Surrogate-model predictions

The Be_C–Te_C center in 3C-silicon carbide was studied in estimated HSE06, where its binding energy Eb (positive = bound) for Be_C′ + Te_C^•• -> (Be_C–Te_C)^• equals 1.36 eV.

Within ML-predicted HSE06, the As_S–Nb_Mo center in 2H-molybdenum disulphide (space group No. 194) is found to have a binding energy Eb (positive = bound) for As_S^× + Nb_Mo′ + h⁺ -> (As_S–Nb_Mo)^× of 0.29 eV.